1. orthorhombic O₆Se₃Sr [Cmc2₁]: ML-DFT (r2SCAN) Poisson ratio 0.290
2. orthorhombic Au₇K₃ [Cmmm]: ML-DFT (r2SCAN) absorption of a small sphere in water (700 to 1350 nm) 10.2 μm²/μm³